Learned estimates of DFT results for possibly hypothetical materials:

ML-DFT (r2SCAN) predicts that amorphous Ga<sub>13</sub>Ge<sub>8</sub>Se<sub>79</sub> (at.%) (remark: a learned potential made the glass) has a dielectric constant κ (static) of 10.0.
ML-DFT (r2SCAN) predicts that amorphous Ge<sub>30</sub>Si<sub>34</sub>Te<sub>36</sub> (at.%) (remark: a learned potential made the glass) has a dielectric constant κ (static) of 18.1.
ML-DFT (r2SCAN) gives amorphous Zn14Se86 (remark: a learned potential made the glass) a dielectric constant κ (static) of 10.0.
ML-DFT (r2SCAN) predicts that amorphous (SiO<sub>2</sub>)<sub>0.33</sub>(MgO)<sub>0.26</sub>(SnO<sub>2</sub>)<sub>0.22</sub>(GeO<sub>2</sub>)<sub>0.19</sub> (remark: a learned potential made the glass) has a dielectric constant κ (static) of 8.3.